These calculated values have been blurred a little, so none is exact

Formula; System; Method; Energy released by the reaction La_Hf(-1) + Ta_Hf(+1) → La_Hf–Ta_Hf(0) [eV]
monoclinic HfO2; nearest-neighbor pair of Ta in place of one Hf atom and a La_Hf substitution; approximate HSE06; 0.5